{"formula": "CsScP2Se3S4", "sg": "C2", "xc": "ML-r2SCAN+rVV10 shifted to the HSE06 gap", "direct absorption coefficient at 589 nm [per μm]": 0}
{"formula": "C₁₈H₁₄N₄O₆Ca", "sg": "P-1", "xc": "ML-r2SCAN+rVV10 shifted to the HSE06 gap", "direct absorption coefficient at 589 nm [per μm]": 0}
{"formula": "Zn₂CuGaS₄", "sg": "R3c", "xc": "ML-r2SCAN shifted to the HSE06 gap", "direct absorption coefficient at 589 nm [per μm]": 2}
{"formula": "CdMnSnO₄", "sg": "P4₁22", "xc": "ML-r2SCAN+U shifted to the HSE06 gap", "direct absorption coefficient at 589 nm [per μm]": 0}
{"formula": "NiBi₂O(BO₃)₂", "sg": "R32", "xc": "ML-r2SCAN+U shifted to the HSE06 gap", "direct absorption coefficient at 589 nm [per μm]": 0}
{"formula": "Tl₂ReBr₂Cl₄", "sg": "I4/mmm", "xc": "ML-r2SCAN+rVV10 shifted to the HSE06 gap", "direct absorption coefficient at 589 nm [per μm]": 0}
{"formula": "CdGa₂I₆", "sg": "R3", "xc": "ML-r2SCAN+rVV10 shifted to the HSE06 gap", "direct absorption coefficient at 589 nm [per μm]": 0}
{"formula": "SrAl4S7", "sg": "Pmn21", "xc": "ML-r2SCAN shifted to the HSE06 gap", "direct absorption coefficient at 589 nm [per μm]": 0}
{"formula": "InS₂", "sg": "Cm", "xc": "ML-r2SCAN+rVV10 shifted to the HSE06 gap", "direct absorption coefficient at 589 nm [per μm]": 0}
{"formula": "ordered Rb₀.₂₅K₀.₇₅F", "sg": "Cmmm", "xc": "ML-r2SCAN shifted to the HSE06 gap", "direct absorption coefficient at 589 nm [per μm]": 0}
{"formula": "Na₁₄Mn₂O₉", "sg": "P-3", "xc": "ML-r2SCAN+U shifted to the HSE06 gap", "direct absorption coefficient at 589 nm [per μm]": 0}
{"formula": "Br7N8O8F29", "sg": "P21", "xc": "ML-r2SCAN+rVV10 shifted to the HSE06 gap", "direct absorption coefficient at 589 nm [per μm]": 0}